| Crystal | Functional | Remark | Unrelaxed Wad [J/m2] |
|---|---|---|---|
| film of Os3Mo on a-Al2O3, interfacial oxygen 4.5 nm⁻² | ML-DFT-r2SCAN | a learned potential made the glass | 1.86 |
| Mg3W on amorphous SiO2 | ML-DFT-r2SCAN | a learned potential made the glass | 1.26 |